Throughout this document, values are a machine-learned model's estimates of what the named functional would produce, not calculations or measurements. Some random noise has been added.

The short answer is that the ML-HSE06 binding energy E_b for neutral pair from neutral constituents (isolated defects minus complex) for a Cu–Nb defect pair (Cu_Si–Nb_i) in Si-I is 2.2 eV.
ML-HSE06 binding energy of the added interstitial for a vacancy with two B on neighbouring lattice sites in Si with the F_i defect attached (remark: all defects neutral): 2.8 eV.
The ML-r2SCAN functional places the interfacial dopant segregation energy for the Cu (fcc)/Si (111) heterointerface hosting one F atom in an interstitial position (remark: an idealized interface) at about -0.2 eV.
In the ML-r2SCAN description of a single W interstitial at an interface site in the HfIr3 (relaxed from COD 1522740)/Si (111) stack (remark: an idealized interface), the best-site segregation energy (interface minus semiconductor interior) is -2.42 eV.
For the defect-pair binding energy for an added vanadium atom on top of the layer next to the N_S substitutional defect in 1L MoS2 (remark: all defects neutral), the ML-HSE06 value is 3.12 eV.
Q: What is the ML-r2SCAN segregation energy (dopant energy at the best interface site minus that inside the semiconductor) for interstitial Cl in the interfacial region of Ta2C/Ge (111) (remark: an idealized interface)? A: about -2.3 eV.
If ML-r2SCAN is used for a film of Ag (111) on ζ-Fe2N-type W2C (111) with C at a dose of 6.1e14 cm^-2 at the interface (remark: not checked against measurements), the resulting work of separation after relaxation is 1.2 J m⁻².
ML-HSE06 puts the pairing energy (> 0 is attractive) for neutral pair from neutral constituents for a vacancy of Cd next to P on Te's site in zinc-blende CdTe (F-43m) at about -0.6 eV.
System: substitutional Bi placed at the Ni5Ga3-on-Si (111) interface (remark: an idealized interface); functional: ML-r2SCAN; interface segregation energy (referenced to the dopant inside the semiconductor, negative if the best interface site attracts it): -0.4 eV.
